{"formula": "C₁₂H₁₉Br₂P₃OPd", "sg": "P1̄, triclinic", "xc": "ML-r2SCAN+rVV10", "hole mass [m_e]": 10.9}
{"formula": "BaPt₂CdSe₄", "sg": "I222, orthorhombic", "xc": "ML-r2SCAN+rVV10", "hole mass [m_e]": 0.86}
{"formula": "RuSnF₆", "sg": "R3̄, rhombohedral", "xc": "ML-DFT-r2SCAN", "hole mass [m_e]": 13.1}
{"formula": "K5CaCu5O6", "sg": "C2/m", "xc": "ML-r2SCAN+U", "hole mass [m_e]": 10.9}
{"formula": "C₁₀H₁₀Br₆CuN₂", "sg": "P1̄, triclinic", "xc": "ML-r2SCAN+rVV10", "hole mass [m_e]": 9.3}
{"formula": "Bi₂Nb₄O₁₃", "sg": "Cmc2₁, orthorhombic", "xc": "ML-r2SCAN+rVV10", "hole mass [m_e]": 3.9}
{"formula": "InBH₄", "sg": "F4̄3m, cubic", "xc": "ML-r2SCAN+rVV10", "hole mass [m_e]": 0.83}
{"formula": "Ba₈Te₇Se", "sg": "F4̄3m, cubic", "xc": "ML-r2SCAN+rVV10", "hole mass [m_e]": 1.20}
{"formula": "Ca₂GeBr₃Cl₃", "sg": "P3̄1m, trigonal", "xc": "ML-r2SCAN+rVV10", "hole mass [m_e]": 2.03}
{"formula": "Sc₃Te₃O₉(TeO₃)", "sg": "P2₁/c, monoclinic", "xc": "ML-r2SCAN+U", "hole mass [m_e]": 7.1}
{"formula": "K₂Y₂O(AlO₃)₂", "sg": "P321, trigonal", "xc": "ML-DFT-r2SCAN", "hole mass [m_e]": 5.5}
{"formula": "NaBaAlF6", "sg": "Pna21", "xc": "ML-DFT-r2SCAN", "hole mass [m_e]": 20.6}
{"formula": "Ba2YZnMn2F14", "sg": "C2/c", "xc": "ML-r2SCAN+U", "hole mass [m_e]": 24.5}
{"formula": "KLi2VS4", "sg": "I-42m", "xc": "ML-DFT-r2SCAN", "hole mass [m_e]": 1.56}
{"formula": "Fr2TlF3", "sg": "Cmcm", "xc": "ML-DFT-r2SCAN", "hole mass [m_e]": 1.27}
{"formula": "SeI", "sg": "P1̄, triclinic", "xc": "ML-r2SCAN+rVV10", "hole mass [m_e]": 1.09}
{"formula": "SrMgCu2Br6", "sg": "C2/m", "xc": "ML-r2SCAN+rVV10", "hole mass [m_e]": 4.6}
{"formula": "ZrV₂HgBi₂O₁₁", "sg": "P2/c, monoclinic", "xc": "ML-DFT-r2SCAN", "hole mass [m_e]": 3.3}
{"formula": "SnCaS₃", "sg": "P2₁/c, monoclinic", "xc": "ML-r2SCAN+rVV10", "hole mass [m_e]": 1.89}
{"formula": "BiTa₂O₇(O₃)", "sg": "P2₁/m, monoclinic", "xc": "ML-r2SCAN+rVV10", "hole mass [m_e]": 6.3}
{"formula": "ScAlN2", "sg": "Pmc21", "xc": "ML-DFT-r2SCAN", "hole mass [m_e]": 1.54}
{"formula": "C₁₆H₆Cl₂N₄", "sg": "P2₁/c, monoclinic", "xc": "ML-r2SCAN+rVV10", "hole mass [m_e]": 3.9}
{"formula": "SrCaBN₂Cl", "sg": "R3m, rhombohedral", "xc": "ML-DFT-r2SCAN", "hole mass [m_e]": 5.0}
{"formula": "KSrGeNbO₆", "sg": "F4̄3m, cubic", "xc": "ML-DFT-r2SCAN", "hole mass [m_e]": 1.90}